Neural-network predictions

Compound, Space group, System, Method, Remark, Result
a-SiO2/a-HfO2 (oxide layer: 75% Zr + 25% Pr), -, -, ML-r²SCAN, a learned potential made the glass; this method failed a lab check; the HfO2 is largely crystalline, V_t shift -0.24 V
"β-AlxIn1−xGaO3 (x = 0.75)/β-(AlxGa1−x)2O3 (x = 0.375) heterojunction, strained to β-In0.25Ga1.75O3 (010)", -, -, an ML model of a dielectric-dependent hybrid+SOC, this method failed a lab check, CBO (β-Al0.75Ga1.25O3 relative to β-Al0.75In0.25GaO3) 0.2 eV
C14H14O3, "P21, No. 4", -, ML-r2SCAN+rVV10, without LO-TO splitting, highest phonon wavenumber at q = 0 (without LO–TO splitting) 3191 cm⁻¹
La12Ga6C, "R-3, No. 148", -, ML-r²SCAN, -, modulus of rigidity (G) 16 GPa
"GaP1−xSbx (x = 0.8125)/InxAl1−xP (x = 0.25) heterojunction, strained to GaAs (001)", -, -, ML-HSE06+SOC, this method failed a lab check, CBO (In0.25Al0.75P relative to GaP0.1875Sb0.8125) -0.3 eV
TlAg16Al15Se24S8, P1, -, ML-r2SCAN+rVV10, -, modulus of rigidity (G) 17 GPa
I-42d CuInSe2(110) on Cmc21 Ge2ON2(110), -, -, ML-r2SCAN+rVV10 with HSE06 band edges, -, VBO (CuInSe2 relative to Ge2ON2) 2.0 eV
SrTiGe3O9, "P-6c2, No. 188", -, ML-r2SCANh, -, static k value 12
bilayer of NiSeBr2, -, -, ML-r2SCAN+rVV10, this method failed a lab check, separation work 0.24 J m-2
"glassy Hf–B–Si–Ti–O (11.6 at.% Hf, 11.3 at.% B, 6.3 at.% Si, 6 at.% Ti and 64.8 at.% O)", -, -, ML-r2SCAN+rVV10, a learned potential made the glass, mass density 4.9 g/cc
Cd impurity in Al at T = 800 K, -, -, ML-r²SCAN, -, intergranular segregation free energy -0.4 eV
CdCo3Te4, "Cm, No. 8", -, ML-r2SCAN+U, without LO-TO splitting, highest phonon wavenumber at q = 0 (without LO–TO splitting) 210 cm⁻¹
glassy InGeTe (atomic ratio In:Ge:Te = 4:35:61), -, -, ML-r²SCAN, a learned potential made the glass, static dielectric constant 29
face-centered cubic Zn, -, dilute Ru dopant, ML-r²SCAN, -, heat of solution ΔH_sol from the pure element -0.1 eV
c-BN (110) contacted by Y, -, -, ML-r²SCAN, -, interfacial energy per unit area (γ_int) 1.0 J m-2
body-centered cubic Mo, -, dilute Al dopant, ML-r²SCAN, -, heat of solution ΔH_sol from the pure element -0.7 eV